# Estimates from a network trained on simulations for possibly hypothetical materials

| formula | space group | method | plasma frequency [eV] |
|---|---|---|---|
| Sr₅CaZn₆ | Cmmm | ML-r2SCAN meta-GGA | 4.46 |
| BaLa2Si6 | P6/mmm | ML-r2SCAN meta-GGA | 5.03 |